Estimated by a model fitted to DFT

crystal; symmetry; system; theory; remark; result
sinoite (Si2N2O); -; Cu_i–In_Si; surrogate HSE06; -; association energy for E_F = E_v + E_g/2 (energy cost of separating the pair) 1.12 eV
sapphire (Al2O3); -; In_Al–C_Al; estimated HSE06; shallow levels aren't counted; ε(3-/4-) − E_v 6.51 eV
rhombohedral perovskite LaAlO3; -; Y_Al–Mo_La; ML-estimated HSE06; shallow levels aren't counted; ε(3+/2+) − E_v 1.89 eV
diamond cubic Si; Fd-3m; Ag on Si's site next to interstitial vanadium (V, which isn't a vacancy); ML-predicted HSE06; shallow levels aren't counted; E_c − ε(0/-) 0.22 eV
hexagonal GaN; -; F_i–Cl_i; estimated HSE06; shallow levels aren't counted; ε(-/2-) − E_v 3.03 eV
h-BN; No. 194; Ni_i–Ti_B; surrogate HSE06; -; association energy for Ti_B[0] + Ni_i[0] ⇌ (Ti_B–Ni_i)[0] (energy cost of separating the pair) 1.22 eV
3C-SiC; No. 216; F hopping between interstitial positions, q = +1; ML-estimated r²SCAN; -; migration barrier 2.37 eV
β-Ga2O3; No. 12; Co_i–Ti_Ga; ML-estimated HSE06; -; association energy for Ti_Ga[0] + Co_i[+] ⇌ (Ti_Ga–Co_i)[+] (energy cost of separating the pair) 0 eV
diamond-cubic Ge; No. 227; diffusion of the Se_Ge-V_Ge complex, q = +1; ML-estimated r²SCAN; -; migration barrier 1.34 eV
zinc-blende ZnS; -; C_i–C_i; ML-predicted HSE06; -; association energy for C_i[+] + C_i[+] ⇌ (C_i–C_i)[2+] (energy cost of separating the pair) 1.98 eV
ordered Hf0.5Zr0.5O2; No. 7; Zn_Zr–Sc_Hf, ordered alloy structure; ML-HSE06; -; association energy for Sc_Hf[0] + Zn_Zr[0] ⇌ (Sc_Hf–Zn_Zr)[0] (energy cost of separating the pair) 0.8 eV
alpha-quartz GeO2; P3121; C on O's site next to Zn on Ge's site; ML-HSE06; shallow levels aren't counted; ε(3+/2+) − E_v 1.58 eV